Approximate values from a learned model for real and hypothetical materials (not simulated directly):

an ML model of a learned potential predicts that SiMgYOxNy glass (Si:Mg:Y = 83:14:3, O:N = 63:37) has a density (d) of 2.7 g/cm3. an ML model of a learned potential gives LaSiAlOxNy glass (La:Si:Al = 54:31:15, O:N = 91:9) a density (d) of 4.9 g/cm3. an ML model of a learned potential gives amorphous Ge39Sb11S50 a density (d) of 3.7 g/cm3. an ML model of a learned potential predicts that amorphous Si18S57Te25 has a density (d) of 2.9 g/cm3. an ML model of a learned potential gives Ge0.23Si0.19Se0.58 glass a density (d) of 3.8 g/cm3. an ML model of a learned potential predicts that Ge0.16Si0.08Se0.76 glass has a density (d) of 3.7 g/cm3. an ML model of a learned potential gives La0.54Sc0.23Si0.23O1.615 glass a density (d) of 5.1 g/cm3. an ML model of a learned potential predicts that amorphous Ge21Ta13Te11Se55 has a density (d) of 4.8 g/cm3.